Surrogate-model predictions

* HfO2 (space group Pca21), nearest-neighbour configuration of one Na atom in an interstitial position and substitutional La on the Hf site: ML-HSE06 (remark: shallow levels aren't counted) transition level below conduction band (+2/+1) 5.61 eV
* SiC (space group P63mc), +1 state of the Nb_Si–V_Si complex, 4H: surrogate r2SCAN hopping barrier for long-range diffusion 5.69 eV